# Learned estimates of DFT results for real and hypothetical materials

ML-r²SCAN+rVV10 run on a-Ge51Sb19Te30 (at.%) (remark: a learned potential made the glass) finished: formation energy = 0.11 eV/atom
ML-r²SCAN+rVV10 run on a-Bi48Si25Se27 (at.%) (remark: a learned potential made the glass) finished: formation energy = -0.09 eV/atom
ML-r²SCAN+rVV10 run on a-As17Te42Se41 (at.%) (remark: a learned potential made the glass) finished: formation energy = 0.07 eV/atom
ML-r²SCAN+rVV10 run on a-SiO2–Al2O3–MgO (63.9 mol% SiO2, 20.5 mol% Al2O3, 15.7 mol% MgO) (remark: a learned potential made the glass) finished: formation energy = -3.04 eV/atom
ML-r²SCAN+rVV10 run on Ti85Ge7Si8 metallic glass (at.%) (remark: a learned potential made the glass) finished: formation energy = -0.19 eV/atom
ML-r2SCAN run on amorphous Mo67Ta17Co16 (remark: a learned potential made the glass) finished: formation energy = 0.26 eV/atom
ML-r²SCAN+rVV10 run on a-ZnO–SnO2–In2O3–WO3 (64.6 mol% ZnO, 22.9 mol% SnO2, 4.2 mol% In2O3, 8.3 mol% WO3) (remark: a learned potential made the glass) finished: formation energy = -1.73 eV/atom
ML-r²SCAN+rVV10 run on amorphous La52Si29Sr19 oxide (remark: a learned potential made the glass) finished: formation energy = -3.49 eV/atom
ML-r²SCAN+rVV10 run on a-Ge23As39Se34S4 (at.%) (remark: a learned potential made the glass) finished: formation energy = -0.05 eV/atom
ML-r²SCAN+rVV10 run on a-H48Si52 (ρ = 1.725 g/cm³) (remark: a learned potential made the glass) finished: formation energy = 0.16 eV/atom
ML-r²SCAN+rVV10 run on a-SiO2-TiO2 (molar ratio 68:32) (remark: a learned potential made the glass) finished: formation energy = -3.04 eV/atom
ML-r²SCAN+rVV10 run on a-SnO2–Al2O3–In2O3 (60.1 mol% SnO2, 24.5 mol% Al2O3, 15.4 mol% In2O3) (remark: a learned potential made the glass) finished: formation energy = -2.22 eV/atom
ML-r²SCAN+rVV10 run on a-Al69N21H10 (at.%, ρ = 2.401 g/cm³) (remark: a learned potential made the glass) finished: formation energy = -0.40 eV/atom
ML-r²SCAN+rVV10 run on Ba66Sb34 metallic glass (at.%) (remark: a learned potential made the glass) finished: formation energy = -0.91 eV/atom
ML-r²SCAN+rVV10 run on a-Ge9Sb6Se85 (at.%) (remark: a learned potential made the glass) finished: formation energy = -0.02 eV/atom
ML-r²SCAN+rVV10 run on amorphous B51Al26H23 at 2.582 g/cm³ (remark: a learned potential made the glass) finished: formation energy = 0.11 eV/atom
ML-r²SCAN+rVV10 run on amorphous Ti90Mg10 oxide (remark: a learned potential made the glass) finished: formation energy = -3.28 eV/atom
ML-r2SCAN run on Fe79Si8B13 metallic glass (at.%) (remark: a learned potential made the glass) finished: formation energy = 0.00 eV/atom
ML-r²SCAN+rVV10 run on amorphous Ta86Ba14 oxide (remark: a learned potential made the glass) finished: formation energy = -3.10 eV/atom
ML-r²SCAN+rVV10 run on amorphous Zr66Al34 oxynitride with 19% N (remark: a learned potential made the glass) finished: formation energy = -3.11 eV/atom
ML-r²SCAN+rVV10 run on amorphous In50Sn18Zn18N14 oxide (remark: a learned potential made the glass) finished: formation energy = -1.76 eV/atom
ML-r²SCAN+rVV10 run on a-B0.57Si0.43O1.04N0.45 (remark: a learned potential made the glass) finished: formation energy = -2.12 eV/atom
ML-r²SCAN+rVV10 run on a-HfO2–Y2O3–ZrO2 (71.8 mol% HfO2, 17.6 mol% Y2O3, 10.6 mol% ZrO2) (remark: a learned potential made the glass) finished: formation energy = -3.77 eV/atom
ML-r2SCAN run on Mg80Ta12B8 metallic glass (at.%) (remark: a learned potential made the glass) finished: formation energy = 0.17 eV/atom
ML-r²SCAN+rVV10 run on amorphous La38W33Hf24Y5 oxide (remark: a learned potential made the glass) finished: formation energy = -3.21 eV/atom
ML-r2SCAN run on amorphous W53Ni17P18Zr12 (remark: a learned potential made the glass) finished: formation energy = -0.09 eV/atom
ML-r²SCAN+rVV10 run on a-Al0.47Si0.41B0.12O1.53N0.12 (remark: a learned potential made the glass) finished: formation energy = -2.84 eV/atom
ML-r²SCAN+rVV10 run on a-In2O3-ZnO-SnO2 (molar ratio 48.1:45.9:5.9) (remark: a learned potential made the glass) finished: formation energy = -1.71 eV/atom
ML-r²SCAN+rVV10 run on amorphous Hf66Si34 oxynitride with 60% N (remark: a learned potential made the glass) finished: formation energy = -2.24 eV/atom
ML-r²SCAN+rVV10 run on amorphous Ta64C17H15Ti4 at 2.634 g/cm³ (remark: a learned potential made the glass) finished: formation energy = 0.08 eV/atom
ML-r²SCAN+rVV10 run on a-HfO2–Ta2O5–Al2O3 (68.4 mol% HfO2, 27 mol% Ta2O5, 4.6 mol% Al2O3) (remark: a learned potential made the glass) finished: formation energy = -3.39 eV/atom
ML-r²SCAN+rVV10 run on a-Zn66B17O3H14 (at.%, ρ = 2.380 g/cm³) (remark: a learned potential made the glass) finished: formation energy = 0.16 eV/atom